# Values estimated by a neural network for known or invented materials

We ran ML-r2SCAN+rVV10 with HSE06 band edges on silica(100) [I-42d] with a titanium dioxide (101) [P4<sub>2</sub>/mnm] overlayer and found that its CBO (film relative to the substrate) is -2.80 eV. When antiperovskite Na<sub>3</sub>OCl(110) with an orthorhombic thallium iodide (010) overlayer is calculated with ML-r2SCAN+rVV10 with HSE06 band edges, the CBO (film relative to the substrate) is -1.40 eV. When R-3m Cs2O(10-14) on Pnnm RuAs2(001) is calculated with ML-r2SCAN+rVV10 with HSE06 band edges, the CBO (film relative to the substrate) is 0.62 eV. We ran ML-r2SCAN+rVV10 with HSE06 band edges on hexagonal BaAgP(10-12) with a cubic beryllium selenide (110) overlayer and found that its CBO (film relative to the substrate) is 0.66 eV. We ran ML-r2SCAN+rVV10 with HSE06 band edges on 4H silicon carbide (10-10) with a titanium dioxide (110) [P4<sub>2</sub>/mnm] overlayer and found that its CBO (film relative to the substrate) is -1.42 eV. We ran ML-r2SCAN+rVV10 with HSE06 band edges on I4/mcm AgAuF4(100) on R-3 ZnPtF6(01-12) and found that its CBO (film relative to the substrate) is -0.86 eV. When orthorhombic copper antimony disulfide (001) with an orthorhombic strontium stannate (010) overlayer is calculated with ML-r2SCAN+rVV10 with HSE06 band edges, the CBO (film relative to the substrate) is 0.17 eV. We ran ML-r2SCAN+rVV10 with HSE06 band edges on Fm-3m SrF2(111) on P-3m1 Ge2Sb2Te5(0001) and found that its CBO (film relative to the substrate) is 4.03 eV. We ran ML-r2SCAN+rVV10 with HSE06 band edges on stannite Cu<sub>2</sub>CdGeTe<sub>4</sub>(001) with a rock-salt potassium fluoride (100) overlayer and found that its CBO (film relative to the substrate) is 3.46 eV. When cubic boron phosphide (110) with an orthorhombic silicon disulfide (110) overlayer is calculated with ML-r2SCAN+rVV10 with HSE06 band edges, the CBO (film relative to the substrate) is 0.78 eV. We ran ML-r2SCAN+rVV10 with HSE06 band edges on R3m MoS2(0001) on Fm-3m MgS(100), fit 2 and found that its CBO (film relative to the substrate) is -2.16 eV. We ran ML-r2SCAN+rVV10 with HSE06 band edges on F-43m GaSb(100) on C2/c GdNbO4(110) (remark: 4f levels left out) and found that its CBO (film relative to the substrate) is -0.72 eV. When tetragonal zinc germanium arsenide (100) with a trigonal tellurium(10-10) overlayer is calculated with ML-r2SCAN+rVV10 with HSE06 band edges, the CBO (film relative to the substrate) is -0.44 eV. We ran ML-r2SCAN+rVV10 with HSE06 band edges on Fm-3m SrTe(100) on F-43m ErNiSb(110) (remark: 4f levels left out) and found that its CBO (film relative to the substrate) is 0.18 eV. We ran ML-r2SCAN+rVV10 with HSE06 band edges on orthorhombic AgCu<sub>2</sub>PS<sub>4</sub>(010) with an orthorhombic yttrium fluoride (010) overlayer and found that its CBO (film relative to the substrate) is 3.21 eV. When trigonal CaZn<sub>2</sub>P<sub>2</sub>(0001) with a rhombohedral GST124(0001) overlayer is calculated with ML-r2SCAN+rVV10 with HSE06 band edges, the CBO (film relative to the substrate) is -1.48 eV. When zinc-blende zinc telluride (110) with a monoclinic hafnium triselenide (001) overlayer is calculated with ML-r2SCAN+rVV10 with HSE06 band edges, the CBO (film relative to the substrate) is -1.61 eV. When Fdd2 PtF4(100) on F-43m SiC(110) is calculated with ML-r2SCAN+rVV10 with HSE06 band edges, the CBO (film relative to the substrate) is 0.37 eV. When spinel cobalt(II,III) oxide (100) with a cubic calcium sulfide (100) overlayer is calculated with ML-r2SCAN+rVV10 with HSE06 band edges, the CBO (film relative to the substrate) is 0.83 eV. We ran ML-r2SCAN+rVV10 with HSE06 band edges on silicon carbide (100) [F-43m] with a cubic Li<sub>2</sub>AgSb(100) overlayer and found that its CBO (film relative to the substrate) is 0.51 eV. When R-3 CaSnO3(0001) on P-3m1 MgBe2N2(0001) is calculated with ML-r2SCAN+rVV10 with HSE06 band edges, the CBO (film relative to the substrate) is -3.46 eV. We ran ML-r2SCAN+rVV10 with HSE06 band edges on orthorhombic lanthanum yttrium oxide (100) with a fluorite calcium fluoride (111) overlayer and found that its CBO (film relative to the substrate) is -0.07 eV. When triclinic Nb<sub>2</sub>Se<sub>9</sub>(001) with a fluorite calcium fluoride (110) overlayer is calculated with ML-r2SCAN+rVV10 with HSE06 band edges, the CBO (film relative to the substrate) is 4.58 eV. We ran ML-r2SCAN+rVV10 with HSE06 band edges on R-3c Ga2O3(0001) on I4/mcm TlInTe2(100) and found that its CBO (film relative to the substrate) is 1.61 eV. When orthorhombic barium germanate (001) with a tetragonal zinc silicon arsenide (110) overlayer is calculated with ML-r2SCAN+rVV10 with HSE06 band edges, the CBO (film relative to the substrate) is -0.05 eV. When tetragonal copper indium diselenide (110) with an α-Bi<sub>2</sub>Ti<sub>4</sub>O<sub>11</sub>(100) overlayer is calculated with ML-r2SCAN+rVV10 with HSE06 band edges, the CBO (film relative to the substrate) is 0.49 eV. When cubic lead sulfide (100) with an orthorhombic aluminum tetraoxycarbide (110) overlayer is calculated with ML-r2SCAN+rVV10 with HSE06 band edges, the CBO (film relative to the substrate) is 2.56 eV. When cubic Cu<sub>3</sub>VS<sub>4</sub>(110) with an antiperovskite K<sub>3</sub>OI(100) overlayer is calculated with ML-r2SCAN+rVV10 with HSE06 band edges, the CBO (film relative to the substrate) is 0.50 eV. We ran ML-r2SCAN+rVV10 with HSE06 band edges on zinc-blende aluminum antimonide (110) with a trirutile magnesium bismuthate (110) overlayer and found that its CBO (film relative to the substrate) is -1.95 eV. When monoclinic Ba<sub>2</sub>Bi<sub>2</sub>O<sub>5</sub>(10-1) with a cubic rubidium chloride (110) overlayer is calculated with ML-r2SCAN+rVV10 with HSE06 band edges, the CBO (film relative to the substrate) is 1.47 eV. We ran ML-r2SCAN+rVV10 with HSE06 band edges on P4/nmm ThOSe(001) on Fm-3m GeTe(100) and found that its CBO (film relative to the substrate) is -0.65 eV. We ran ML-r2SCAN+rVV10 with HSE06 band edges on tetragonal copper gallium diselenide (110) with a cubic hafnium oxide (111) overlayer and found that its CBO (film relative to the substrate) is 1.29 eV.